Machine-learning estimates, not calculations

When a film of tetragonal lead titanate (100) on monoclinic arsenic telluride (100) is calculated with ML-estimated r2SCAN+rVV10, the work of separation per unit area is 0.27 J m⁻². We ran ML-estimated r2SCAN+rVV10 on a film of hexagonal Mo₂GaC(0001) on C15 HfMo₂(111) and found that its work of separation per unit area is 6.32 J m⁻². We ran ML-estimated r2SCAN+rVV10 on a film of cubic rubidium bromide (100) on hexagonal CaIn₂P₂(0001) and found that its work of separation per unit area is 0.42 J m⁻². We ran ML-estimated r2SCAN+rVV10 on P-3m1 TiS2(0001) on P4/nmm BaHfN2(001) and found that its work of separation per unit area is 0.97 J m⁻². When a film of perovskite Ti₃AlC(111) on trigonal zirconium ditelluride (0001) is calculated with ML-estimated r2SCAN+rVV10, the work of separation per unit area is 1.56 J m⁻². We ran ML-estimated r2SCAN+rVV10 on the interface between aluminum(001) and hafnium nitride (110) (remark: this method has passed no lab check, and failed one on pairs that react) and found that its interface separation energy is 3.03 J m⁻². We ran ML-estimated r2SCAN+rVV10 on a film of tetragonal tantalum phosphide (001) on orthorhombic Ag₂BaSnSe₄(001) (remark: this method failed a lab check: work of separation) and found that its work of separation per unit area is 2.71 J m⁻². When a film of trigonal SrMg₂Sb₂(0001) on half-Heusler LiAlSi(110) is calculated with ML-estimated r2SCAN+rVV10, the work of separation per unit area is 0.9 J m⁻². We ran ML-estimated r2SCAN+rVV10 on a film of tetragonal Y₂BiO₂(101) on hexagonal Zr₅Si₃(0001) and found that its work of separation per unit area is 2.31 J m⁻². When a film of cubic calcium(100) on cubic rubidium auride (110) is calculated with ML-estimated r2SCAN+rVV10 (remark: this method failed a lab check: work of separation), the work of separation per unit area is 1.1 J m⁻². We ran ML-estimated r2SCAN+rVV10 on Cmcm ZrGe2(010) on Pnma Ir2Si(001) and found that its work of separation per unit area is 3.52 J m⁻². We ran ML-estimated r2SCAN+rVV10 on P-6m2 NbN(10-12) on P-1 In4Sn3O12(001) (remark: this method failed a lab check: work of separation) and found that its work of separation per unit area is 3.48 J m⁻². When Fm-3m ScAs(100) on P63/m Nb3Te4(10-10) is calculated with ML-estimated r2SCAN+rVV10, the work of separation per unit area is 0.99 J m⁻². We ran ML-estimated r2SCAN+rVV10 on a film of bcc tantalum(110) on tetragonal Ta₄N₅(100) and found that its work of separation per unit area is 4.03 J m⁻². When I4/mmm WSi2(101) on Pm-3m LaCd(111) is calculated with ML-estimated r2SCAN+rVV10, the work of separation per unit area is 2.47 J m⁻². When a film of tetragonal tungsten disilicide (110) on antifluorite potassium sulfide (111) is calculated with ML-estimated r2SCAN+rVV10 (remark: this method failed a lab check: work of separation), the work of separation per unit area is 0.47 J m⁻². We ran ML-estimated r2SCAN+rVV10 on a film of trigonal titanium ditelluride (0001) on D0a TaNi₃(100) and found that its work of separation per unit area is 1.72 J m⁻². We ran ML-estimated r2SCAN+rVV10 on a film of cubic lanthanum tristannide (111) on cubic calcium(111) and found that its work of separation per unit area is 1.6 J m⁻². When Pm-3m YbIn(100) on I4/mmm In(101) is calculated with ML-estimated r2SCAN+rVV10, the work of separation per unit area is 1.7 J m⁻². We ran ML-estimated r2SCAN+rVV10 on I4/mmm Ba2ZrO4(001) on Fm-3m KBr(100) and found that its work of separation per unit area is 0.28 J m⁻². We ran ML-estimated r2SCAN+rVV10 on Pnnm PtGe2(010) on P4/mmm TiAlN2(001) [rock salt (100)] and found that its work of separation per unit area is 2.01 J m⁻². When a film of tetragonal dititanium nitride (111) on tetragonal platinum(II) sulfide (101) is calculated with ML-estimated r2SCAN+rVV10 (remark: this method failed a lab check: work of separation), the work of separation per unit area is 3.53 J m⁻². We ran ML-estimated r2SCAN+rVV10 on a film of titanium dioxide (101) (P4₂/mnm) on cubic K₂Pt(111) and found that its work of separation per unit area is 0.62 J m⁻². We ran ML-estimated r2SCAN+rVV10 on a film of delafossite PtCoO₂(011̄2) on fcc thorium(110) and found that its work of separation per unit area is 3.5 J m⁻².